Q: What does ML-r²SCAN give for Zn11GeTe8Se4 [P1]?
A: The estimated energy gap is 1.20 eV.

Task: estimate the ML-r²SCAN result for BiBMo2O8F2 [P212121].
Answer: electron effective mass m* 4.8 m_0

Task: estimate the ML-r2SCAN+U result for paired Sr-on-Fe and Fe-on-Sr antisites in Sr2Fe2O5 [Pnma] (charge: 0).
Answer: antisite pair formation energy (nearby sites) 3.06 eV

Q: What does ML-PBEsol give for BaYTiNbO6 [P4mm]?
A: The K_0 is 179 GPa.

Q: What does ML-r2SCAN+rVV10 give for a-Ge0.18Te0.19Se0.63 (remark: a learned potential made the glass)?
A: The modulus of elasticity is 14.7 GPa.

Q: What does ML-r2SCAN+rVV10 give for amorphous B29N29Fe42 at 2.821 g/cm³ (remark: a learned potential made the glass)?
A: The modulus of elasticity is 325 GPa.

Task: estimate the ML-r²SCAN result for YZr2Pd3 [P4/mmm].
Answer: unscreened plasma frequency 4.70 eV

Task: estimate the ML-r2SCAN+rVV10 with HSE06 band edges result for a film of C2/c BiO2(11-1) on R-3m RbSmO2(10-11) (remark: 4f levels left out).
Answer: valence band lineup (film measured from the substrate) -0.43 eV

Q: What does ML-r2SCAN+rVV10, quasi-harmonic to first order give for KGe6 [P6/mmm]?
A: The mean linear thermal expansion coefficient at 300 K from r2SCAN is 19.1 10⁻⁶/K.

Q: What does ML-r²SCAN give for a NbTa gate electrode on a-HfO2 (remark: a learned potential made the glass)?
A: The unrelaxed W_ad is 3.24 J m-2.

Q: What does ML-BEEF-vdW, on RPBE's structures give for a (001)-oriented surface of SrNi2Sn2 [P4/nmm]?
A: The ΔE_OH* (BEEF-vdW) is -1.38 eV.

Task: estimate the ML-r2SCAN with hybrid band edges result for amorphous Al0.8Zr0.2O1.37N0.15 on 4H-SiC (remark: a learned potential made the glass; this method failed a lab check).
Answer: conduction band lineup (insulator measured from the semiconductor) 0.90 eV